{"formula": "melt-quenched amorphous 45.6ZrO2–37.4TeO2–10.5Al2O3–6.4Y2O3 (mol%)", "xc": "ML-r²SCAN+rVV10", "remark": "a learned potential made the glass", "formation energy E_f [eV atom⁻¹]": -2.75}
{"formula": "melt-quenched amorphous Si40N35H25 (2.246 g/cm3)", "xc": "ML-r²SCAN+rVV10", "remark": "a learned potential made the glass", "formation energy E_f [eV atom⁻¹]": -0.61}
{"formula": "amorphous Al50Si27Ti23 oxide", "xc": "ML-r²SCAN+rVV10", "remark": "a learned potential made the glass", "formation energy E_f [eV atom⁻¹]": -3.14}
{"formula": "melt-quenched amorphous 63CaO–29ZrO2–8HfO2 (mol%)", "xc": "ML-r²SCAN+rVV10", "remark": "a learned potential made the glass", "formation energy E_f [eV atom⁻¹]": -3.39}
{"formula": "melt-quenched amorphous Ge55B30Ta15", "xc": "ML-r2SCAN", "remark": "a learned potential made the glass", "formation energy E_f [eV atom⁻¹]": 0.19}
{"formula": "melt-quenched amorphous Ge23P15Si7Te55", "xc": "ML-r²SCAN+rVV10", "remark": "a learned potential made the glass", "formation energy E_f [eV atom⁻¹]": 0.07}
{"formula": "amorphous Sb55B45", "xc": "ML-r²SCAN+rVV10", "remark": "a learned potential made the glass", "formation energy E_f [eV atom⁻¹]": 0.19}
{"formula": "amorphous Sb51Te20Se22S7", "xc": "ML-r²SCAN+rVV10", "remark": "a learned potential made the glass", "formation energy E_f [eV atom⁻¹]": -0.05}
{"formula": "amorphous Fe86As10Si4", "xc": "ML-r2SCAN", "remark": "a learned potential made the glass", "formation energy E_f [eV atom⁻¹]": 0.02}
{"formula": "amorphous Sb96Li4 oxide", "xc": "ML-r²SCAN+rVV10", "remark": "a learned potential made the glass", "formation energy E_f [eV atom⁻¹]": -1.45}
{"formula": "a-Ni60Hf19Co13Si8", "xc": "ML-r2SCAN", "remark": "a learned potential made the glass", "formation energy E_f [eV atom⁻¹]": -0.30}
{"formula": "a-Cu39Zr19Zn30Si12", "xc": "ML-r2SCAN", "remark": "a learned potential made the glass", "formation energy E_f [eV atom⁻¹]": -0.18}
{"formula": "amorphous Ni79Si15Ge6 oxide", "xc": "ML-r²SCAN+rVV10", "remark": "a learned potential made the glass", "formation energy E_f [eV atom⁻¹]": -1.83}
{"formula": "amorphous Si61Zr31K5B3 oxide", "xc": "ML-r²SCAN+rVV10", "remark": "a learned potential made the glass", "formation energy E_f [eV atom⁻¹]": -3.14}
{"formula": "melt-quenched amorphous 79.5ZrO2–20.5Ta2O5 (mol%)", "xc": "ML-r²SCAN+rVV10", "remark": "a learned potential made the glass", "formation energy E_f [eV atom⁻¹]": -3.44}
{"formula": "melt-quenched amorphous Al11Ge11Te50Se28", "xc": "ML-r²SCAN+rVV10", "remark": "a learned potential made the glass", "formation energy E_f [eV atom⁻¹]": -0.17}
{"formula": "amorphous Sc62Y38", "xc": "ML-r2SCAN", "remark": "a learned potential made the glass", "formation energy E_f [eV atom⁻¹]": 0.11}
{"formula": "melt-quenched amorphous 59.6Al2O3–15.8La2O3–24.6HfO2 (mol%)", "xc": "ML-r²SCAN+rVV10", "remark": "a learned potential made the glass", "formation energy E_f [eV atom⁻¹]": -3.42}
{"formula": "melt-quenched amorphous Si0.48Nb0.36Y0.16O1.278N0.548", "xc": "ML-r²SCAN+rVV10", "remark": "a learned potential made the glass", "formation energy E_f [eV atom⁻¹]": -2.49}
{"formula": "amorphous Co67Ir18Nb15", "xc": "ML-r2SCAN", "remark": "a learned potential made the glass", "formation energy E_f [eV atom⁻¹]": 0.03}
{"formula": "amorphous W33Sn25Mg24Hf18 oxide", "xc": "ML-r²SCAN+rVV10", "remark": "a learned potential made the glass", "formation energy E_f [eV atom⁻¹]": -2.51}
{"formula": "amorphous Co56Ti44 oxide", "xc": "ML-r²SCAN+rVV10", "remark": "a learned potential made the glass", "formation energy E_f [eV atom⁻¹]": -2.54}
{"formula": "melt-quenched amorphous Si0.67Mg0.26La0.07O1.58N0.083", "xc": "ML-r²SCAN+rVV10", "remark": "a learned potential made the glass", "formation energy E_f [eV atom⁻¹]": -2.92}
{"formula": "amorphous Co89Sr11 oxynitride with 7% N", "xc": "ML-r²SCAN+rVV10", "remark": "a learned potential made the glass", "formation energy E_f [eV atom⁻¹]": -1.64}
{"formula": "amorphous Ge13Sb7Te49Se31", "xc": "ML-r²SCAN+rVV10", "remark": "a learned potential made the glass", "formation energy E_f [eV atom⁻¹]": -0.02}
{"formula": "melt-quenched amorphous Si22Ge9Te24S45", "xc": "ML-r²SCAN+rVV10", "remark": "a learned potential made the glass", "formation energy E_f [eV atom⁻¹]": -0.39}
{"formula": "amorphous La52Ir38Pb10 oxide", "xc": "ML-r²SCAN+rVV10", "remark": "a learned potential made the glass", "formation energy E_f [eV atom⁻¹]": -2.62}
{"formula": "amorphous Si45Mg38P11B6 oxide", "xc": "ML-r²SCAN+rVV10", "remark": "a learned potential made the glass", "formation energy E_f [eV atom⁻¹]": -2.90}
{"formula": "melt-quenched amorphous Si41C24H17N18 (1.949 g/cm3)", "xc": "ML-r²SCAN+rVV10", "remark": "a learned potential made the glass", "formation energy E_f [eV atom⁻¹]": -0.17}
{"formula": "melt-quenched amorphous Ti26Mg28Zr18N28", "xc": "ML-r2SCAN", "remark": "a learned potential made the glass", "formation energy E_f [eV atom⁻¹]": -0.80}
{"formula": "melt-quenched amorphous Zr80N8H12 (2.318 g/cm3)", "xc": "ML-r²SCAN+rVV10", "remark": "a learned potential made the glass", "formation energy E_f [eV atom⁻¹]": -0.27}
{"formula": "amorphous Zn35Ga23In22Sb20 oxide", "xc": "ML-r²SCAN+rVV10", "remark": "a learned potential made the glass", "formation energy E_f [eV atom⁻¹]": -1.75}